Within ML-DFT-r2SCAN, Sr2Pd9Pt [P4/mmm, tetragonal] is found to have a ħω_p of 3.2 eV. Within ML-r²SCAN with HSE06 band edges, a N-for-As substitution (NAs) in ordered ZnSnAs1.5P0.5 [P2221, orthorhombic] (remark: further charges may be stable) is found to have a transition level ε(0/-) measured from the VBM of 1.1 eV.